Properties predicted by machine learning.

In3La2Te6 (P-62m) was studied in ML-r²SCAN, where its absorption of a small sphere in water (400 to 700 nm) equals 7.39 μm²/μm³.
TiNiCoZn (I4132) was studied in ML-r²SCAN, where its absorption of a small sphere in water (400 to 700 nm) equals 9.9 μm²/μm³.